Output of a DFT surrogate for possibly hypothetical materials.

Within ML-r2SCAN+rVV10 with HSE06 band edges, Cu3Au(111)/monolayer palladium diselenide (remark: this method failed a lab check) is found to have an n-type Schottky barrier of 0.86 eV. Within ML-r2SCAN+rVV10 with HSE06 band edges, tantalum disulfide/monolayer bismuth telluride (remark: this method failed a lab check) is found to have an n-type Schottky barrier of 0.51 eV. thallium(10-10)/monolayer lead iodide was studied in ML-r2SCAN+rVV10 with HSE06 band edges (remark: this method failed a lab check), where its n-type Schottky barrier equals -0.39 eV. Within ML-r2SCAN+rVV10 with HSE06 band edges, iridium ditelluride/monolayer zirconium diselenide (remark: this method failed a lab check) is found to have an n-type Schottky barrier of 0.26 eV. monolayer PtS2 on Cd(10-10) was studied in ML-r2SCAN+rVV10 with HSE06 band edges (remark: this method failed a lab check), where its n-type Schottky barrier equals 0.72 eV. purple plague (111)/monolayer tin selenide was studied in ML-r2SCAN+rVV10 with HSE06 band edges (remark: this method failed a lab check), where its n-type Schottky barrier equals 0.67 eV. Within ML-r2SCAN+rVV10 with HSE06 band edges, monolayer ZrS3 on TiC(100) (remark: this method failed a lab check) is found to have an n-type Schottky barrier of 0.10 eV. monolayer PtSe2 on Os(0001) was studied in ML-r2SCAN+rVV10 with HSE06 band edges (remark: this method failed a lab check), where its n-type Schottky barrier equals 1.14 eV. Within ML-r2SCAN+rVV10 with HSE06 band edges, aluminum(110)/monolayer α-In2Se3 (tetrahedral indium down) (remark: this method failed a lab check) is found to have an n-type Schottky barrier of 0.15 eV. nickel monoaluminide (110)/monolayer platinum ditelluride was studied in ML-r2SCAN+rVV10 with HSE06 band edges (remark: this method failed a lab check), where its n-type Schottky barrier equals 0.86 eV. niobium(110)/monolayer WSi2N4 was studied in ML-r2SCAN+rVV10 with HSE06 band edges (remark: this method failed a lab check), where its n-type Schottky barrier equals 0.53 eV. Within ML-r2SCAN+rVV10 with HSE06 band edges, platinum(100)/monolayer tin diselenide (remark: this method failed a lab check) is found to have an n-type Schottky barrier of 0.16 eV. monolayer Bi2Se3 on TiTe2 was studied in ML-r2SCAN+rVV10 with HSE06 band edges (remark: this method failed a lab check), where its n-type Schottky barrier equals -0.37 eV. monolayer PbI2 on RhTe2 was studied in ML-r2SCAN+rVV10 with HSE06 band edges (remark: this method failed a lab check), where its n-type Schottky barrier equals 0.78 eV. Within ML-r2SCAN+rVV10 with HSE06 band edges, AuIn2(111)/monolayer platinum diselenide (remark: this method failed a lab check) is found to have an n-type Schottky barrier of 0.75 eV. Within ML-r2SCAN+rVV10 with HSE06 band edges, monolayer WS2 on Cu(110) (remark: this method failed a lab check) is found to have an n-type Schottky barrier of 0.56 eV.